All values below are estimates from a machine-learned model of what the named method would give, not calculations or measurements. Some random noise has been added.

ML-predicted HSE06 pair binding energy for the first-neighbour pair formed by the bismuth-on-S substitution and one lanthanum atom in place of a host Mo atom in ML MoS2 (remark: all defects neutral): 0.4 eV.
We consider the indium-on-Ge substitution at the Ge(110) face beneath a layer of GdSi (remark: an idealized interface), for which the ML-predicted r2SCAN segregation energy (final minus initial energy as the dopant leaves the semiconductor interior for the best interface site) is -0.9 eV.
The ML-predicted HSE06 data give the pair binding energy (neutral pair from neutral constituents, positive means attraction) for an interstitial vanadium atom complexed with a substitutional Na dopant in Si-I as 2.6 eV.
With exchange and correlation described by ML-predicted r2SCAN, the interfacial dopant segregation energy for one germanium atom in place of a host Si atom at the junction of Pd2Ge and Si(111) (remark: an idealized interface) is about -0.3 eV.
Property: work of separation (relaxed, with the impurity staying on whichever surface gives the lower energy); system: the interface between Sb(0001) and TaN(10-11) (ε-TaN structure) containing sulfur at an areal density of 13.5 nm^-2 (remark: this method has passed no lab check, and failed one on pairs that react); ML-predicted r2SCAN+rVV10 value: 0.63 J/m².
Q: What is the ML-predicted r2SCAN work of separation (relaxed separated slabs minus the joined interface, per unit area, with the impurity on its preferred side) for Zn(0001) on Ta2C(01-12) (anti-CdI2 structure) with 12.1 fluorine atoms per square nanometre trapped beneath the film (remark: not checked against measurements)? A: 0.12 J/m².
Property: complex binding energy for neutral pair from neutral constituents (> 0 is attractive); system: the N(O)-Fe(i) complex in antiferrodistortive TiSrO3; ML-predicted HSE06 value: 3.42 eV.
The work of separation after relaxation obtained with ML-predicted r2SCAN+rVV10 for the Cu(001)/TaB(111) (CrB structure) junction incorporating 0.27 ML of hydrogen (remark: this method has passed no lab check, and failed one on pairs that react) is 3.0 J/m².
